{"compound": "ML GeS contacted by Mg(10-10)", "method": "ML-r²SCAN+rVV10", "W_ad (unrelaxed) [J/m^2]": 0.78}
{"compound": "MnRu", "space_group": "Pmma", "method": "ML-r²SCAN", "orientation-averaged linear expansion coefficient α(300 K) [10⁻⁶/K]": 10.1}
{"compound": "LaxBi1−xInO3 (x = 0.5)/NaNbO3 heterojunction, strained to SrTiO3 (001)", "method": "an ML model of a dielectric-dependent hybrid with spin–orbit coupling", "remark": "this method failed a lab check", "conduction band offset of NaNbO3 with respect to La0.5Bi0.5InO3 [eV]": -1.40}
{"compound": "ML HfS2 contacted by Re(10-10)", "method": "ML-r²SCAN+rVV10", "W_ad (unrelaxed) [J/m^2]": 2.18}